Estimates from a network trained on simulations for real and hypothetical materials (not calculations):

When Cu9ZnTe2 (copper zinc telluride) (space group No. 123) is calculated with ML-r2SCAN, the Poisson ratio (ν) is 0.356.
When SrPd9P5 (strontium palladium phosphide) (space group No. 194) is calculated with ML-r2SCAN, the Poisson ratio (ν) is 0.383.
We ran ML-r2SCAN on Ca2Mn12As7 (calcium manganese arsenide) (space group No. 42) and found that its Poisson ratio (ν) is 0.235.
We ran ML-r2SCAN on CsZnScSe3 (cesium zinc scandium selenide) (space group No. 63) and found that its Poisson ratio (ν) is 0.223.
We ran ML-r2SCAN on La8Si3Ag2Pd7 (space group I4/m) and found that its Poisson ratio (ν) is 0.376.
We ran ML-r2SCAN on Mg2Ga2O5 (magnesium gallium oxide) (space group No. 82) and found that its Poisson ratio (ν) is 0.340.
When TaMnMo3As3Pt16 (space group No. 5) is calculated with ML-r2SCAN, the Poisson ratio (ν) is 0.339.
We ran ML-r2SCAN on the Y-Ca-Ga compound Y6CaGa5 (space group No. 71) and found that its Poisson ratio (ν) is 0.272.
We ran ML-r2SCAN+U on the Ag-Cr-Nb compound Ag3CrNb7 (space group No. 8) and found that its Poisson ratio (ν) is 0.358.
We ran ML-r2SCAN+rVV10 on Ba2Ag8MoSe6 (barium silver molybdenum selenide) (space group No. 14) and found that its Poisson ratio (ν) is 0.357.
When PrGd3Al4Pd8 (space group R3m) is calculated with ML-r2SCAN, the Poisson ratio (ν) is 0.346.
We ran ML-r2SCAN on the Ca-Zr-Mn-Cu compound Ca2Zr3MnCu3 (space group No. 160) and found that its Poisson ratio (ν) is 0.302.